Approximate values from a learned model for materials that may not exist.

| crystal | space group | method | high-frequency dielectric constant ε∞ (r2SCAN) |
|---|---|---|---|
| MgCd2BeSe4 | I-42m, #121 | ML-r2SCAN meta-GGA | 5.65 |